Estimates from a network trained on simulations (not simulated directly).

| formula | space group | system | theory | remark | result |
|---|---|---|---|---|---|
| F₂LiO₂V | P2₁, monoclinic | Hᵢ center | ML-r²SCAN with HSE06 band edges | further charges may be stable | transition level above valence band (+1/0) 2.8 eV |
| crystalline PtWN₂ gate electrode on amorphous ZrO₂ | - | - | ML-DFT (r2SCAN) | a learned potential made the glass; this method failed a lab check | effective work function 4.4 eV |
| cubic ErAs(100)/monoclinic NdS₂(010), lattice match 3 | - | - | ML-r²SCAN+rVV10 with HSE06 band edges | this method failed a lab check; 4f levels left out | electron barrier 0.0 eV |
| ordered ZnTe₀.₁₂₅S₀.₈₇₅ | F-43m, cubic | V(Zn) migration, ion charge: 2, path: the easiest | ML-HSE06 on a learned potential's paths | - | migration barrier 1.1 eV |
| cubic AgSbF₆(100) deposited on orthorhombic BaCu₂S₂(001) | - | - | ML-r²SCAN+rVV10 with HSE06 band edges | - | valence offset (film less substrate) -2.8 eV |
| GaLa₆Si₄Y₆Zn | P6₃/mmc, hexagonal | - | ML-r²SCAN+rVV10 | - | formation energy -0.5 eV per atom |
| As₅B₁₈GdLi₃ | P4/n, tetragonal | temperature: 300 | ML-r²SCAN+rVV10 | - | mean lattice thermal conductivity with one isotope of each element at 300 K by the Boltzmann equation in r2SCAN 8 W/(m K) |
| AlGaNiSe₄ | P4/nbm, tetragonal | V(Se)⁰ center, Se-rich growth conditions | ML-r²SCAN+rVV10 | - | formation energy 2.7 eV |
| amorphous Si52Al25Y23 oxide | - | - | an ML model of a learned potential | - | density 3.1 g/cm³ |
| LaSi₅(10-11) slab | P6/mmm, hexagonal | - | ML-DFT (r2SCAN) | - | surface energy 0.6 J/m² |
| a-Ge–Sb–Te–Se (32 at.% Ge, 33 at.% Sb, 22 at.% Te and 13 at.% Se) | - | - | an ML model of a learned potential | - | density 5.5 g/cm³ |
| ScRe₂/CdSe(0001) Schottky junction | - | - | ML-r²SCAN with HSE06 band edges | this method failed a lab check | electron barrier -0.6 eV |
| Sr2Sc2O5 | Immm | temperature: 300 | ML-DFT (r2SCAN) | - | mean lattice thermal conductivity with one isotope of each element at 300 K by the Boltzmann equation in r2SCAN 4 W/(m K) |
| double perovskite Ca₂O₆SbSc | - | - | ML-hybrid DFT (HSE06) | - | static dielectric constant 18 |
| Zn in Ni at 500 K | - | - | ML-DFT (r2SCAN) | - | free energy of segregation to grain boundaries -0.2 eV |
| Ca₂Ga₈Ir₄Pt₅Y(121) slab | Immm, orthorhombic | - | ML-DFT (r2SCAN) | - | surface energy 1.4 J/m² |
| Be2LaScO5 | P21/c | - | ML-DFT (r2SCAN) | - | predicted band gap 4.5 eV |
| Re on Ge(111) | - | - | ML-DFT (r2SCAN) | - | interface energy 1.4 J/m² |
| CrMo₂Ta | F-43m, cubic | - | ML-DFT (r2SCAN) | - | formation energy 0.0 eV per atom |
| C₃NbSc₂ | Immm, orthorhombic | - | ML-DFT (r2SCAN) | - | bulk modulus 205 GPa |
| BiOSc₂ | P4/nmm, tetragonal | - | ML-DFT (r2SCAN) | - | plasma frequency 3.0 eV |
| Fe₈Ge₅Mn₃(100) slab | Pm-3m, cubic | - | ML-DFT (r2SCAN) | - | surface energy 1.6 J/m² |
| tetragonal CuAl₂(110)/tetragonal Cu₂ZnGeSe₄(001) | - | - | ML-r²SCAN+rVV10 with HSE06 band edges | this method failed a lab check | electron barrier 0.1 eV |
| BaNb₂(110) slab | I4/mmm, tetragonal | - | ML-DFT (r2SCAN) | - | work function 2.8 eV |
| bilayer of MnS | - | - | ML-r²SCAN+rVV10 | this method failed a lab check | work of separation 0.38 J/m² |
| a-NbTeHfSiOx (Nb:Te:Hf:Si = 42:31:24:3) | - | - | ML-DFT (r2SCAN) | a learned potential made the glass | static dielectric constant 20 |
| As₄CdMgS₃Se₂ | P-1, triclinic | T/K = 300 | ML-DFT (r2SCAN) | - | isotopically pure lattice thermal conductivity 1.6 W/(m K) |
| In₀.₆₈₇₅Al₀.₃₁₂₅P/Al₀.₃₁₂₅Ga₀.₆₈₇₅As heterojunction, coherently strained to (001)-oriented InP | - | - | ML-HSE06+SOC | this method failed a lab check | electron barrier from the first layer into the second -0.2 eV |
| amorphous tellurium titanium oxide (Ti/(Te+Ti) = 0.43) | - | - | ML-DFT (r2SCAN) | a learned potential made the glass | static dielectric constant 24 |
| LaPtU(210) slab | Pnma, orthorhombic | - | ML-RPBE | - | adsorption energy of CO by RPBE -1.7 eV |
| BaLa4Si3O13 | P-3 | (0001) surface | ML-DFT (r2SCAN) | - | surface energy 0.9 J/m² |
| GaAs₀.₈₇₅Sb₀.₁₂₅/Al₀.₆₂₅Ga₀.₃₇₅As heterojunction, coherently strained to (001)-oriented InP | - | - | ML-HSE06+SOC | this method failed a lab check | electron barrier from the first layer into the second 0.5 eV |